These calculated values have been blurred a little, so none is exact.

The energy change on moving the impurity from the interior of In0.5Ga0.5P to the interior of In0.5Al0.5P that approximate r²SCAN assigns to Mn in place of Al, Ga or In at the interface of In0.5Al0.5P on In0.5Ga0.5P(001) (1.55×10¹⁴ per cm²) is about 0.1 eV.
For a system consisting of interfacial Cl_i in Si0.75Ge0.25/Si(110) (sheet concentration of 1.19×10¹⁴ atoms/cm²) (remark: the alloy is an ordered stand-in), the approximate HSE06 partitioning energy (bulk Si0.75Ge0.25 minus bulk Si) is about -0.09 eV.
The energy change on moving the impurity from the interior of InP to the interior of In0.5Ga0.5As for Se in place of As or P at the interface of In0.5Ga0.5As on InP(001) (1.43×10¹⁴ per cm²), according to approximate r²SCAN, is about -0.2 eV.
The approximate HSE06 functional places the energy change on moving the impurity from the interior of GaN to the interior of AlN for interstitial Cu at the AlN/GaN(0001) interface (sheet concentration of 2.85×10¹⁴ atoms/cm²) at 0.85 eV.
